# Learned estimates of DFT results for known or invented materials

formula & space group & theory & ΔE$_f$ [eV/atom] \\
\hline
Ti$_3$MnN & Pm$\bar{3}$m & ML-DFT-r2SCAN & -0.82 \\